Output of a DFT surrogate (not simulated directly).

Formula, Space group, System, Theory, Remark, Result
PtNi₃Fe, P1̄, -, ML-r²SCAN, -, plasma frequency 5.1 eV
amorphous Zr56Ti30Pb14 oxide, -, -, ML-r²SCAN with HSE06's shift, a learned potential made the glass; this method failed a lab check, estimated Tauc gap 4.0 eV
C₂₀H₁₈FeO (100), P2₁, from the bulk band edges, ML-r²SCAN+U, -, ionization energy 4.6 eV
amorphous silicon titanium tantalum oxynitride (Si₀.₅₈Ti₀.₃₆Ta₀.₀₆O₁.₆₈₅N₀.₂₃), -, -, an ML model of a learned potential, -, density 3.2 g/cm³